1. 1L GaS on a NbN(100) electrode: ML-r2SCAN+rVV10 rigid work of separation 1.12 J/m²
2. 1L PtSe<sub>2</sub> on a TiC(100) electrode: ML-r2SCAN+rVV10 rigid work of separation 0.65 J/m²